Surrogate-model predictions

Task: estimate the ML-HSE06 result for Al on Hf's site next to interstitial Fe in monoclinic HfO2.
Answer: charge-conserving binding energy for Al_Hf(0) + Fe_i(+3) → Al_Hf–Fe_i(+3) 1.98 eV

Q: What does ML-estimated HSE06 give for a single Sc atom replacing Si and substitutional P on the Si site side by side in β-Si3N4 (space group P63/m)?
A: The binding energy evaluated at the valence band's top is 0.48 eV.

Task: estimate the ML-estimated HSE06 result for the Ge monovacancy adjacent to the Pt-on-Ge substitution in alpha-Ge.
Answer: binding energy of the complex formed via Pt_Ge(0) + v_Ge(-2) → Pt_Ge–v_Ge(-2) 2.15 eV

Task: estimate the estimated HSE06 result for the F-on-O substitution paired with Ga at an interstitial site at nearest-neighbour distance in β-Ga2O3.
Answer: binding energy (positive if they attract) (F_O(+1) + Ga_i(+1) → F_O–Ga_i(+2)) -0.11 eV